Surrogate-model predictions

ML-r2SCAN+rVV10 predicts that a film of Rh(111) on CaAgP(0001) (remark: this method failed a lab check: work of separation) has a work of separation of 1.82 J/m2.

ML-r2SCAN+rVV10 predicts that F-43m InAs(100) on P21/m HfS3(001) has a work of separation of 0.27 J/m2.

ML-r2SCAN+rVV10 gives P63/mmc Co(0001) on Fm-3m PbS(100) (remark: this method failed a lab check: work of separation) a work of separation of 1.85 J/m2.

ML-r2SCAN+rVV10 predicts that a film of Zr₂Si(001) on Hf(0001) has a work of separation of 3.63 J/m2.

ML-r2SCAN+rVV10 predicts that a film of hexagonal MoS₂(0001) on Cu₂CdSiTe₄(103) has a work of separation of 0.27 J/m2.

ML-r2SCAN+rVV10 predicts that a film of V₂AlC(0001) on Nb₂O₅(111) (remark: this method failed a lab check: work of separation) has a work of separation of 3.35 J/m2.

ML-r2SCAN+rVV10 gives a film of CaMg₂As₂(0001) on Li₃P(0001) a work of separation of 1.46 J/m2.

ML-r2SCAN+rVV10 predicts that a film of Pd₂Ge(10-10) on tetragonal MoO₂(001) has a work of separation of 1.8 J/m2.

ML-r2SCAN+rVV10 predicts that a film of Hf₅Te₄(110) on PdCu₃(100) has a work of separation of 2.15 J/m2.

ML-r2SCAN+rVV10 predicts that I4/mmm NbPd3(101) on P21/m Ir4Si5(001) has a work of separation of 4.21 J/m2.

ML-r2SCAN+rVV10 predicts that a film of TaRu(111) on AlTi₄N₃(0001) has a work of separation of 4.99 J/m2.

ML-r2SCAN+rVV10 predicts that Fm-3m CaTe(100) on Fm-3m BaTe(100) has a work of separation of 0.31 J/m2.

ML-r2SCAN+rVV10 predicts that a film of CrO₂(110) on Mg₃Sb₂(10-11) (remark: this method failed a lab check: work of separation) has a work of separation of 1.24 J/m2.

ML-r2SCAN+rVV10 gives NbSi₂(11−21) covered by Au(001) (remark: this method has passed no lab check, and failed one on pairs that react) a work of separation of 2.72 J/m2.

ML-r2SCAN+rVV10 predicts that a film of Au₂O₃(010) on ScAlN₂(100) [wurtzite (11-20)] has a work of separation of 3.01 J/m2.

ML-r2SCAN+rVV10 gives P-6m2 TaN(10-10) on I4mm Pb2ZrTiO6(110) [perovskite (100)] (remark: this method failed a lab check: work of separation) a work of separation of 1.87 J/m2.

ML-r2SCAN+rVV10 gives P4/mmm TiAl(101) on F-43m InAs(111)A (remark: this method failed a lab check: work of separation) a work of separation of 1.9 J/m2.

ML-r2SCAN+rVV10 predicts that a film of Hf₂S(0001) on HfB₂(10-11) has a work of separation of 4.34 J/m2.

ML-r2SCAN+rVV10 predicts that Cmcm TiSi2(010) on C2/m MgV2O6(10-1) (remark: this method failed a lab check: work of separation) has a work of separation of 2.02 J/m2.

ML-r2SCAN+rVV10 gives a film of TaN(10-10) [P-62m] on MgPd(111) a work of separation of 3.32 J/m2.

ML-r2SCAN+rVV10 predicts that a film of PdCu₃(111) on Ge₂ON₂(100) (remark: this method failed a lab check: work of separation) has a work of separation of 2.27 J/m2.

ML-r2SCAN+rVV10 predicts that a film of CaS(100) on AlO₂H(100) has a work of separation of 0.5 J/m2.

ML-r2SCAN+rVV10 gives a film of PdGe(111) on Nb₂Se₃(10-1) a work of separation of 1.06 J/m2.

ML-r2SCAN+rVV10 predicts that a film of NbC(100) on LiGa(111) has a work of separation of 1.25 J/m2.